Surrogate-model predictions

{"formula": "LaSb(100) [Fm-3m] deposited on Ni(110) [Fm-3m]", "xc": "surrogate r2SCAN+rVV10", "work of interfacial separation [J m-2]": 2.5}
{"formula": "NbTe4(100) [P4/mcc] deposited on Co(0001) [P63/mmc]", "xc": "surrogate r2SCAN+rVV10", "work of interfacial separation [J m-2]": 1.45}
{"formula": "NbGa3(001) [I4/mmm] deposited on YTaO4(001) [P2/c]", "xc": "surrogate r2SCAN+rVV10", "remark": "this method failed a lab check: work of separation", "work of interfacial separation [J m-2]": 1.63}
{"formula": "PdCu3(100) [Pm-3m] deposited on Th(110) [Fm-3m]", "xc": "surrogate r2SCAN+rVV10", "work of interfacial separation [J m-2]": 3.23}
{"formula": "Co2Si(001) [Pnma] deposited on ScNbO4(010) [P2/c]", "xc": "surrogate r2SCAN+rVV10", "remark": "this method failed a lab check: work of separation", "work of interfacial separation [J m-2]": 1.03}
{"formula": "RuAl(110) [Pm-3m] deposited on Tm(0001) [P63/mmc]", "xc": "surrogate r2SCAN+rVV10", "work of interfacial separation [J m-2]": 3.91}
{"formula": "Pb(100) [Fm-3m] deposited on ScPdSb(110) [F-43m]", "xc": "surrogate r2SCAN+rVV10", "remark": "this method failed a lab check: work of separation", "work of interfacial separation [J m-2]": 1.28}
{"formula": "YbIn(111) [Pm-3m] deposited on Mg2Sn(111) [Fm-3m]", "xc": "surrogate r2SCAN+rVV10", "remark": "this method failed a lab check: work of separation", "work of interfacial separation [J m-2]": 1.32}
{"formula": "LiTaO3(11-20) [R3c] deposited on InSe(0001) [R3m]", "xc": "surrogate r2SCAN+rVV10", "work of interfacial separation [J m-2]": 0.27}
{"formula": "ThNi2(0001) [P6/mmm] deposited on BeSe(100) [F-43m]", "xc": "surrogate r2SCAN+rVV10", "remark": "this method failed a lab check: work of separation", "work of interfacial separation [J m-2]": 1.87}
{"formula": "Ni(100) [Fm-3m] deposited on Y2C(10-14) [R-3m]", "xc": "surrogate r2SCAN+rVV10", "work of interfacial separation [J m-2]": 3.02}
{"formula": "P4/mmm FePt(101) on Pnnm CaCl2(110)", "xc": "surrogate r2SCAN+rVV10", "remark": "this method failed a lab check: work of separation", "work of interfacial separation [J m-2]": 0.61}